At the ML-r2SCAN+rVV10 level, the (10-14) Al3 Mg1 Sc2 surface [R-3m] shows a surface energy of 1.52 J/m2.
At the ML-r²SCAN level, the (12-30) Al1 Co11 Fe6 Pt2 surface [P-6] shows a surface energy of 2.33 J/m2.
At the ML-r2SCAN+rVV10 level, the (101) Co1 Rb3 Se3 surface [Cmce] shows a surface energy of 0.30 J/m2.
According to ML-r2SCAN+rVV10, the (10-18) Ag1 Cd1 Te3 Zn1 surface [P-3m1] has a surface energy of 0.30 J/m2.
According to ML-r²SCAN, the (11-20) surface of Nb3ZnAg6B6Os3 [P-3] has a surface energy of 1.90 J/m2.
According to ML-r²SCAN, the (100) Ag1 Be1 S3 Tb1 surface [C2/m] has a surface energy of 0.41 J/m2.
According to ML-r²SCAN, the (301) surface of CeRu2P2 [I4/mmm] has a surface energy of 1.36 J/m2.
According to ML-r2SCAN+rVV10, the (111) surface of PbO [Pm] has a surface energy of 0.39 J/m2.
According to ML-r2SCAN+rVV10, the (100) As1 Li3 Se3 surface [P213] has a surface energy of 0.36 J/m2.
At the ML-r²SCAN level, the (310) Fe7 Ni1 surface [Im-3m] shows a surface energy of 2.64 J/m2.
At the ML-r2SCAN+rVV10 level, the (0001) surface of CaMgTl4Sn2S8 [R3m] shows a surface energy of 0.29 J/m2.
At the ML-r²SCAN level, the (0001) surface of MgZr4Si3Te4 [P-6m2] shows a surface energy of 0.21 J/m2.